According to ML-r2SCAN+rVV10, a rhombohedral PtOsP8F24(11-20) slab (space group R3m) has a surface energy per unit area of 0.09 J m⁻². According to ML-r2SCAN, an orthorhombic SiTi3O8(011) slab (space group Immm) has a surface energy per unit area of 0.79 J m⁻². At the ML-r2SCAN level, an orthorhombic Y4Zn6Ni3Ge14(001) slab (space group Pmm2) shows a surface energy per unit area of 0.99 J m⁻². According to ML-r2SCAN, a monoclinic ScMg11Pd(60-1) slab (space group C2/m) has a surface energy per unit area of 0.87 J m⁻². At the ML-r2SCAN level, a tetragonal La8Se(102) slab (space group I4/mmm) shows a surface energy per unit area of 0.71 J m⁻². According to ML-r2SCAN, an orthorhombic Cs12MnSn3F28(010) slab (space group Immm) has a surface energy per unit area of 0.20 J m⁻². According to ML-r2SCAN, a monoclinic MnGaSi2(120) slab (space group P21) has a surface energy per unit area of 1.37 J m⁻². At the ML-r2SCAN level, a tetragonal Ca2LaKF8(111) slab (space group I4/mmm) shows a surface energy per unit area of 0.47 J m⁻². According to ML-PBEsol, a trigonal SrZr2N3(10-10) slab (space group P-3m1) has a surface energy per unit area of 1.59 J m⁻². At the ML-r2SCAN level, an orthorhombic Mo4Fe3P5(100) slab (space group Amm2) shows a surface energy per unit area of 1.79 J m⁻². According to ML-r2SCAN+rVV10, a cubic KMgH3(110) slab (space group Pm-3m) has a surface energy per unit area of 0.76 J m⁻². At the ML-PBEsol level, an orthorhombic Ba8MgGa2(010) slab (space group Imm2) shows a surface energy per unit area of 0.38 J m⁻². According to ML-r2SCAN, the (0001) surface of Pd2Te3 (space group P-3m1) has a surface energy per unit area of 0.23 J m⁻². At the ML-r2SCAN level, a hexagonal MgZrAu(10-12) slab (space group P63/mmc) shows a surface energy per unit area of 1.34 J m⁻². According to ML-r2SCAN, a monoclinic Mg3FeBiO6(110) slab (space group C2) has a surface energy per unit area of 0.79 J m⁻². According to ML-PBEsol, a cubic SbAs(100) slab (space group Fm-3m) has a surface energy per unit area of 0.37 J m⁻². At the ML-r2SCAN level, a hexagonal TlLaTe2(0001) slab (space group P63/mmc) shows a surface energy per unit area of 0.18 J m⁻². At the ML-r2SCAN level, the (010) surface of CuMgNiCoSe4 (space group P21/m) shows a surface energy per unit area of 0.48 J m⁻². At the ML-r2SCAN+rVV10 level, a hexagonal Zr5AgSn3(11-21) slab (space group P63/mcm) shows a surface energy per unit area of 1.75 J m⁻². According to ML-r2SCAN, a monoclinic HgZn3Te4(30-2) slab (space group C2) has a surface energy per unit area of 0.27 J m⁻². At the ML-r2SCAN+rVV10 level, a monoclinic Sb4O3S3(10-2) slab (space group P21/m) shows a surface energy per unit area of 0.29 J m⁻². According to ML-r2SCAN, a hexagonal GaHf4N3(10-12) slab (space group P63/mmc) has a surface energy per unit area of 2.09 J m⁻². At the ML-r2SCAN level, a tetragonal TiCuSi(001) slab (space group P4/nmm) shows a surface energy per unit area of 2.02 J m⁻². According to ML-r2SCAN, a hexagonal Na3VAu2Sb3(10-10) slab (space group P-62m) has a surface energy per unit area of 0.46 J m⁻². According to ML-r2SCAN, an orthorhombic Ca2MnCd2(013) slab (space group Immm) has a surface energy per unit area of 0.74 J m⁻². According to ML-r2SCAN, a monoclinic K2Rb5Li3Mo5O20(31-2) slab (space group Cm) has a surface energy per unit area of 0.29 J m⁻². At the ML-r2SCAN+D4 level, a tetragonal ZnSnP2(100) slab (space group I-42d) shows a surface energy per unit area of 0.93 J m⁻². According to ML-r2SCAN, a monoclinic K2Rb4SiGe2Te3O18(11-1) slab (space group C2/c) has a surface energy per unit area of 0.53 J m⁻². According to ML-r2SCAN, an orthorhombic Sc3Ni3B8(111) slab (space group Pmm2) has a surface energy per unit area of 2.30 J m⁻². According to ML-r2SCAN, a triclinic Sb4O7(110) slab (space group P-1) has a surface energy per unit area of 0.33 J m⁻². At the ML-r2SCAN level, a tetragonal NdMn2Si2(118) slab (space group I4/mmm) shows a surface energy per unit area of 1.50 J m⁻². According to ML-r2SCAN, a tetragonal BaZn2Ge2(001) slab (space group P4/nmm) has a surface energy per unit area of 0.85 J m⁻².